A fitted model's guesses for real and hypothetical materials:

Q: What does ML-r2SCAN+rVV10 give for Ag18As6Te48S28 glass (remark: a learned potential made the glass)?
A: The energy of formation is 0.07 eV atom⁻¹.

Task: estimate the ML-r2SCAN+rVV10 result for Y0.54Hf0.38Zr0.08O0.794N0.624 glass (remark: a learned potential made the glass).
Answer: energy of formation -2.84 eV atom⁻¹

Task: estimate the ML-DFT (r2SCAN) result for glassy Zr34Fe29Li20Ta17 (remark: a learned potential made the glass).
Answer: energy of formation 0.15 eV atom⁻¹

Q: What does ML-r2SCAN+rVV10 give for amorphous Nb81P19 oxide (remark: a learned potential made the glass)?
A: The energy of formation is -2.74 eV atom⁻¹.

Task: estimate the ML-r2SCAN+rVV10 result for Mn72H28 glass (mass density 1.731 g cm⁻³) (remark: a learned potential made the glass).
Answer: energy of formation 0.13 eV atom⁻¹

Task: estimate the ML-r2SCAN+rVV10 result for (HfO2)0.762(La2O3)0.19(PbO)0.048 glass (remark: a learned potential made the glass).
Answer: energy of formation -3.70 eV atom⁻¹

Task: estimate the ML-r2SCAN+rVV10 result for (ZnO)0.765(GeO2)0.133(WO3)0.082(Al2O3)0.02 glass (remark: a learned potential made the glass).
Answer: energy of formation -1.77 eV atom⁻¹

Q: What does ML-r2SCAN+rVV10 give for amorphous Fe58Si34Ti8 oxide (remark: a learned potential made the glass)?
A: The energy of formation is -2.56 eV atom⁻¹.